Machine-learning estimates for real and hypothetical materials.

When SnAu₂Ti₂ (P4/mbm) is calculated with ML-r2SCAN, the ΔHf is -0.36 eV per atom.
We ran ML-r2SCAN on Sn₉Ti₂₀Sb₃C₂ (P3̄1m) and found that its bulk elastic modulus is 118 GPa.
We ran ML-r2SCAN on Pt as a dilute alloying solute in hafnium (P6₃/mmc) and found that its E_sol relative to the pure solute element is -0.97 eV.
When Ni₆Ga₇In₃Zr (Fmmm) is calculated with ML-r2SCAN, the shear modulus G is 54 GPa.
When the junction between InₓAl₁₋ₓAs (x = 0.9375) and AlSb (substrate: In₀.₁₂₅Al₀.₈₇₅Sb(001)) is calculated with ML-HSE06 + spin-orbit coupling (remark: this method failed a lab check), the hole barrier from the first layer into the second layer is -0.09 eV.
We ran ML-r²SCAN+rVV10 on Ga₂AgAsTe₂ (I4̄m2) (remark: without LO-TO splitting) and found that its highest-frequency Γ mode without LO–TO splitting is 252 cm⁻¹.
When Ga₂Ti₄C₃ (R3̄m) is calculated with ML-r2SCAN, the bulk elastic modulus is 161 GPa.
We ran ML-r2SCAN on the PtTe–BP(001) interface and found that its interface energy is 0.65 J/m2.
When a-In-Sn-Zn-O (cation ratio In:Sn:Zn = 61:25:14) is calculated with ML-r2SCAN (remark: a learned potential made the glass), the DC dielectric constant is 15.7.
We ran ML-r²SCAN+rVV10 on Sn(100) [I4₁/amd] grown on Zr₃Si(100) [P4₂/n] (remark: this method failed a lab check) and found that its work per unit area to separate the interface into two free surfaces is 2.79 J/m2.
We ran ML-r²SCAN+rVV10 with HSE06 band edges on LiNbO₂(0001) [P6₃/mmc] with a Cr₂AlC(0001) [P6₃/mmc] overlayer (remark: this method failed a lab check) and found that its electron injection barrier is 2.18 eV.
We ran ML-RPBE on the (010) surface of Hf2VNi2O7 (Cmm2) and found that its RPBE-calculated nitrogen adsorption energy ΔE_N* is 1.03 eV.
We ran ML-r²SCAN+rVV10 on NbLi₃O₃ (C2/m) and found that its electron effective mass is 1.50 m₀.
When 1L SnO supported on 1T-TaSe₂ is calculated with ML-r²SCAN+rVV10 with HSE06 band edges (remark: this method failed a lab check), the electron injection barrier is 2.66 eV.
When Cs2LiGaAs2 (P-4) (at 300 K) is calculated with ML-r2SCAN, the lattice thermal conductivity κl in the absence of isotopic disorder is 1.30 W/m·K.
We ran ML-r2SCAN on LiCu3Mn (R3m) and found that its shear modulus G is 43.6 GPa.